However they are worded, all statements below give machine-learned estimates of the named method's results, not calculations or measurements. Some random noise has been added.

For reference, the ML-HSE06 neutral-pair binding energy for the first-neighbour pair formed by the N_i defect and a single Sr atom replacing La in hexagonal La2O3 is 1.05 eV.
ML-HSE06 puts the binding energy (drop in energy from two distant neutral defects to one neutral pair) for an interstitial Ta atom and an empty Zn lattice site on neighbouring sites in zinc-blende ZnTe at 3.5 eV.
The table lists the ML-HSE06 binding energy (cost of moving the two defects far apart, all species neutral) for the S-on-As substitution directly beside a single P atom replacing Al in zinc-blende AlAs as 1.3 eV.
ML-HSE06 predicts the binding energy (energy released when two neutral defects form a neutral pair) for AlN (P63mc) with H occupying one N site sitting right next to Cr at a site normally held by Al to be about 0.48 eV.
Q: What is the ML-HSE06 binding energy for the 1NN complex of Bi substituting for N with a single Si atom replacing N in GaN (remark: all defects neutral)? A: 1.90 eV.
The ML-HSE06 prediction for the pair binding energy (energy of the isolated neutral defects minus that of the neutral pair) of a defect pair in Al2O3 (C2/m) with F substituting for O next to the Pd-on-Al substitution is 1.9 eV.
For a defect pair in ZnSe (F-43m) with interstitial Hf next to a single Sb atom replacing Se, the ML-HSE06 pair binding strength (energy by which the neutral pair lies below its separate neutral constituents) is about 3.12 eV.
Density functional theory with ML-HSE06 puts the binding energy (energy released when two neutral defects form a neutral pair) for a single Zr interstitial and P occupying one Sc site in adjacent positions in the bixbyite Sc2O3 lattice at 3.4 eV.
Next is one P atom in place of a host O atom as a nearest neighbour of an extra Pt atom between lattice sites in GeO2 (P3121), where ML-HSE06 puts the neutral-pair binding energy (positive when the pair is more stable than its separate neutral parts) at 4.6 eV.
Method: ML-HSE06; property: pair binding energy (neutral charge states, negative if unbound); structure: the first-neighbour pair formed by a single Na interstitial and substitutional Ru on the Si site in hafnon, HfSiO4; value: 5.12 eV.
The binding energy (energy released when two neutral defects form a neutral pair) obtained with ML-HSE06 for wurtzite BeO containing an extra Pt atom between lattice sites and one C atom in an interstitial position as nearest neighbours is 6.33 eV.
Within ML-HSE06, the association energy (energy released on pairing, with all species neutral) for the Mg_B substitutional defect adjacent to the Zn interstitial in BN (F-43m) comes to about 5.87 eV.
For the complex binding energy (sum of the two neutral formation energies minus that of the neutral pair) for one Mn atom in an interstitial position immediately neighbouring an interstitial Hf atom in rock-salt MgO, the ML-HSE06 value is 4.9 eV.
In ML-HSE06, the neutral binding energy (referenced to the two isolated neutral defects, positive if pairing is favoured) associated with the Sc_i defect in the first coordination shell of the Ni interstitial in CeO2 is 0.6 eV.
Within ML-HSE06, the complex binding energy (sum of the two neutral formation energies minus that of the neutral pair) for a complex of S substituting for O and an interstitial Pt atom at nearest-neighbour separation in HfSiO4 (I41/amd) comes to 1.2 eV.
The short answer is that the ML-HSE06 pair stabilization energy (energy saved by combining two neutral defects into a neutral complex) for the nearest-neighbour configuration of substitutional N on the O site and one Cu atom in an interstitial position in bixbyite In2O3 is 2.5 eV.
For the binding energy (neutral pair relative to its separate neutral parts, positive if bound) for one Cr atom in place of a host B atom and Sn substituting for B on neighbouring sites in cubic BN, the ML-HSE06 value is 0.1 eV.
For the complex binding energy (sum of the two neutral formation energies minus that of the neutral pair) of a defect pair in Y2O3 (Ia-3) with the Hf interstitial next to an extra W atom between lattice sites, ML-HSE06 yields 0.59 eV.
